# Machine-learning estimates for known or invented materials

ML-r2SCAN+rVV10 run on 1L Sb2Te3 supported on RuAl(110) finished: unrelaxed separation energy per unit area = 2.36 J/m2
ML-HSE run on K4BeAs2 (R-3m) finished: predicted energy band gap = 1.55 eV